Estimates from a network trained on simulations for possibly hypothetical materials

With ML-DFT-r2SCAN, we obtain for Nb3Fe on amorphous HfO2 with 7 O/nm² between them (remark: a learned potential made the glass) an unrelaxed Wad of 3.06 J/m^2. With ML-DFT-r2SCAN, we obtain for a (321)-oriented surface of BaNd2MnS5 (barium neodymium manganese sulfide) (I4/mcm) a surface energy of 0.70 J/m^2. With an ML model of the study of adsorption in HSE06 (starting from r2SCAN's structures), we obtain for the (001) KIrAuGeAs surface (Imm2) an adsorption energy E_ads of F at the HSE06 level of -0.80 eV. With ML-r2SCAN with HSE06 band edges, we obtain for MoIr3/Cd2SeTe(001) (remark: this method failed a lab check) an n-type SBH of 0.19 eV.